Rough figures, taken from calculations and perturbed at random

Task: estimate the approximate HSE06 result for the Al_Si substitutional defect and the Si_N substitutional defect on neighbouring sites in beta-Si3N4 [P63/m].
Answer: energy lowering upon pairing, Al_Si(-1) + Si_N(-1) → Al_Si–Si_N(-2) -1.21 eV

Task: estimate the approximate HSE06 result for Na at an interstitial site as a nearest neighbour of the Pt-on-Si substitution in diamond cubic Si [Fd-3m].
Answer: binding energy for E_F pinned at mid-gap 0.15 eV

Q: What does approximate r2SCAN give for migration of interstitial P in CaF2 [Fm-3m] (fluorite-type, charge -1)?
A: The hopping barrier for long-range diffusion (within the (1 1 1) plane) is 0.16 eV.

Task: estimate the approximate HSE06 result for a single F interstitial and an interstitial F atom on neighbouring sites in monoclinic ZrO2 (remark: the host may rearrange around F_i–F_i(0); the host may rearrange around F_i(0); F_i can rearrange into a lower defect).
Answer: binding energy of the neutral pair 2.03 eV